ML-r2SCAN with HSE06 band edges gives S$_{\mathrm{O}}$ in Ca$_2$ZrO$_4$ in Pbam (remark: further charges may be stable) a (0/+) charge transition level above the VBM of 1.2 eV.

ML-r2SCAN with HSE06 band edges gives Ga$_{\mathrm{Cd}}$ in AgCd$_2$GaS$_4$ in I$\bar{4}$2m (remark: further charges may be stable) a (0/+) charge transition level above the VBM of 2.1 eV.

ML-HSE06 hybrid DFT predicts that F$_{\mathrm{Se}}$ in Bi$_2$Se$_2$S in R3m (remark: further charges may be stable) has a (0/+) charge transition level above the VBM of 1.1 eV.

ML-DD-RSH-CAM gives S on Hg's site in HgZn2S3 in Cc (remark: further charges may be stable) a (0/+) charge transition level above the VBM of 0.9 eV.

ML-DD-RSH-CAM gives H$_{\mathrm{i}}$ in Sb$_8$Te$_7$SeO$_4$ in R32 (remark: further charges may be stable) a (0/+) charge transition level above the VBM of 0.7 eV.

ML-HSE06 hybrid DFT gives O$_{\mathrm{i}}$ in La$_2$Sn$_2$O$_7$ in C2/m (remark: further charges may be stable) a (0/+) charge transition level above the VBM of 1.1 eV.

ML-HSE06 hybrid DFT predicts that Sc$_{\mathrm{Li}}$ in RbLiO in Cmce (remark: further charges may be stable) has a (0/+) charge transition level above the VBM of 3.8 eV.

ML-HSE06 hybrid DFT gives Cl$_{\mathrm{O}}$ in TiGeO$_4$ in Cm (remark: further charges may be stable) a (0/+) charge transition level above the VBM of 3.1 eV.